ML estimates for real and hypothetical materials (not calculations)

Crystal	Functional	Remark	Work of separation W_sep without relaxation [J m-2]
NiZr in contact with a-Al2O3	ML-r²SCAN	a learned potential made the glass	2.96